Surrogate-model predictions

sapphire (Al2O3), Sn-for-Al substitution paired with Li at an interstitial site / estimated hybrid DFT (HSE06) (remark: shallow levels aren't counted) / (2-/0) level relative to the valence band maximum: 7.52 eV
alpha-quartz SiO2 [P3_221, No. 154], As-for-O substitution paired with Na at an interstitial site / ML-hybrid DFT (HSE06) (remark: shallow levels aren't counted) / (2+/3+) level relative to the valence band maximum: 0.61 eV